Machine-learning estimates, not calculations

Formula & Space group & System & Method & Migration barrier [eV] \\
\hline
HfO2 & P21/c & Ru migration by the interstitial mechanism, monoclinic, charge 0 & ML-estimated r2SCAN meta-GGA & 2.54 \\
cobalt disilicide & Fm$\bar{3}$m & diffusion of Si-site In via Si vacancies, fluorite-type & ML-estimated r2SCAN meta-GGA & 2.27 \\
Ge & Fd-3m & W migration by the interstitial mechanism, diamond-cubic, charge +2 & ML-r2SCAN meta-GGA & 1.12 \\
zirconia & P4$_{2}$/nmc & migration of the Hf interstitial, tetragonal, 4+ charge state & ML-predicted r2SCAN meta-GGA & 2.76 \\
cuprous oxide & Pn$\bar{3}$m & migration of the S interstitial, cuprite, 2+ charge state & ML-r2SCAN meta-GGA & 0.75 \\
silica & P3$_{2}$21 & migration of the Be interstitial, α-quartz, neutral charge state & estimated HSE06 hybrid DFT & 1.31 \\
silicon & Fd$\bar{3}$m & migration of the Ag interstitial, diamond-cubic, neutral charge state & estimated r2SCAN meta-GGA & 0.35 \\
lanthanum oxide & P$\bar{3}$m1 & migration of the Br interstitial, hexagonal, 1+ charge state & ML-r2SCAN meta-GGA & 1.14 \\
magnesium oxide & Fm$\bar{3}$m & diffusion of Mg-site Y via Mg vacancies, rock-salt, 1- charge state & estimated r2SCAN meta-GGA & 2.8 \\
zinc oxide & P6$_{3}$mc & migration of the Ni interstitial, wurtzite, neutral charge state & ML-r2SCAN meta-GGA & 0.71 \\
IGZO & P2/m & migration of the Fe interstitial, ordered crystalline, 1+ charge state & surrogate r2SCAN meta-GGA & 0.37 \\
GeO2 & P42/mnm & In migration by the vacancy mechanism, rutile, on Ge's site, paired with a vacancy of Ge, charge -5 & ML-estimated HSE06 hybrid DFT & 2.55 \\
yttrium oxyfluoride & R$\bar{3}$m & migration of the Sn interstitial, rhombohedral, 2+ charge state & ML-r2SCAN meta-GGA & 1.82 \\
tin monoxide & P4/nmm & migration of the Ge interstitial, tetragonal, 4+ charge state & estimated r2SCAN meta-GGA & 1.09 \\
tin dioxide & P4$_{2}$/mnm & migration of the C interstitial, rutile, 2- charge state & estimated r2SCAN meta-GGA & 1.54 \\
YAG & Ia$\bar{3}$d & migration of the Br interstitial, garnet, 1- charge state & estimated r2SCAN meta-GGA & 0.97 \\
cadmium telluride & F$\bar{4}$3m & migration of the Ba interstitial, zinc-blende, 2+ charge state & ML-r2SCAN meta-GGA & 1.08 \\
yttrium fluoride & Pnma & migration of the S interstitial, orthorhombic, 2+ charge state & estimated r2SCAN meta-GGA & 1.34 \\
gallium antimonide & F$\bar{4}$3m & diffusion of Ga-site Ca via Ga vacancies, zinc-blende, 4- charge state & ML-estimated HSE06 hybrid DFT & 2.21 \\
alumina & C2/m & diffusion of Al-site Ag via Al vacancies, θ-phase, 5- charge state & ML-r2SCAN meta-GGA & 2.23 \\
beryllium oxide & P6$_{3}$mc & migration of the Pt interstitial, wurtzite, 2+ charge state & estimated HSE06 hybrid DFT & 1.56 \\
silicon carbide & F$\bar{4}$3m & diffusion of Si-site Co via Si vacancies, 3C, 3+ charge state & surrogate r2SCAN meta-GGA & 6.15 \\
ZrSiO4 & I41/amd & Se migration by the vacancy mechanism, zircon-type, on O's site, paired with a vacancy of O, charge +2 & ML-r2SCAN meta-GGA & 2.89 \\
gallium arsenide & F$\bar{4}$3m & migration of the C interstitial, zinc-blende, 2+ charge state & ML-HSE06 hybrid DFT & 1.08 \\